Machine-learning estimates, not calculations

Calculations on Im-3m Nb(100) deposited on I4$_1$/amd ScVO$_4$(110) with estimated r2SCAN+rVV10 (remark: this method failed a lab check: work of separation) yield an interfacial work of separation of 2.14 J/m2.
With estimated r2SCAN+rVV10, we obtain for P6$_3$/mmc Os(0001) deposited on P-6m2 LiPd(0001) an interfacial work of separation of 4.06 J/m2.
Calculations on P63/mmc Be(10-11) on Im-3m Ta(100) with estimated r2SCAN+rVV10 yield an interfacial work of separation of 3.95 J/m2.
Calculations on I4/mcm Zr$_2$Si(101) deposited on I4/mcm Fe$_2$B(101) with estimated r2SCAN+rVV10 yield an interfacial work of separation of 3.6 J/m2.
Calculations on I4/mcm Cr5B3(101) on Fd-3m Si(100) with estimated r2SCAN+rVV10 (remark: this method failed a lab check: work of separation) yield an interfacial work of separation of 3.79 J/m2.
Calculations on P4/mmm PdHg(101) deposited on Pnnm Pd$_2$B(010) with estimated r2SCAN+rVV10 yield an interfacial work of separation of 2.6 J/m2.
With estimated r2SCAN+rVV10, we obtain for Pm-3m YAg(111) deposited on P4/mmm TaRu(110) an interfacial work of separation of 3.15 J/m2.
Calculations on Pt(111) on a Ti-terminated Ti$_5$Si$_3$(0001) substrate with estimated r2SCAN+rVV10 (remark: this method has passed no lab check, and failed one on pairs that react) yield an interfacial work of separation of 5.46 J/m2.
With estimated r2SCAN+rVV10, we obtain for C2/m HgCdO$_2$(100) deposited on Immm Sr$_2$PdO$_3$(001) an interfacial work of separation of 0.88 J/m2.
With estimated r2SCAN+rVV10, we obtain for P2$_1$/m ZrTe$_3$(001) deposited on C2/m Ga$_4$GeO$_8$(001) (remark: this method failed a lab check: work of separation) an interfacial work of separation of 0.34 J/m2.
Calculations on Pm-3m ScPt$_3$(111) deposited on Pm-3m TlBr(110) with estimated r2SCAN+rVV10 (remark: this method failed a lab check: work of separation) yield an interfacial work of separation of 1.13 J/m2.
With estimated r2SCAN+rVV10, we obtain for Fm-3m DyH2(111) on R-3m RbLuS2(10-14) (remark: this method failed a lab check: work of separation) an interfacial work of separation of 0.67 J/m2.